Output of a DFT surrogate for possibly hypothetical materials (not first-principles results)

| formula | method | remark | W_sep [J/m^2] |
|---|---|---|---|
| Ti-terminated Ti2AlC(0001) with a Cu(001) overlayer | ML-r²SCAN+rVV10 | this method failed a lab check | 4.3 |